To the reader: each result here is what a machine-learned model estimates the named functional would give, not a calculation or measurement. Some random noise has been added.

Our ML-estimated hybrid DFT (HSE06) estimate of the binding energy of the complex (energy cost of separating the pair) for neutral pair from neutral constituents for Bi on Se's site next to interstitial B in zinc-blende ZnSe (F-43m) is about 3.00 eV.
Going by ML-estimated hybrid DFT (HSE06), the pair binding energy (positive = bound) for neutral pair from neutral constituents for a pair made of Na incorporated on the Sn sublattice and vanadium at an interstitial site in rutile tin dioxide should be 7.2 eV.
As for the nitrogen–molybdenum complex (N_As–Mo_B) in cubic BAs (F-43m), the binding energy for neutral defects (energy released on pairing) with ML-estimated hybrid DFT (HSE06) comes out at about 2.53 eV.
ML-estimated hybrid DFT (HSE06) association energy for neutral pair from neutral constituents (positive = bound) for O on P's site next to interstitial Au in zinc-blende GaP (F-43m): 1.3 eV.
Using ML-estimated hybrid DFT (HSE06), we find that the binding energy (drop in energy from two distant neutral defects to one neutral pair) for the nearest-neighbour pair of one platinum atom adsorbed on the sheet and an adsorbed aluminum atom in monolayer MoSe2 is about 2.2 eV.
Going by ML-estimated hybrid DFT (HSE06), the complex binding energy for neutral defects (positive if bound) for the nickel–vacancy complex (Ni_{i}–Vac_{O}) in baddeleyite (zirconia) should be about 1.5 eV.
What does ML-estimated hybrid DFT (HSE06) give for the binding energy (positive if they attract) (between neutral defects) of C in an interstitial position adjacent to W in an interstitial position in zinc telluride (ZnTe)? 3.61 eV.
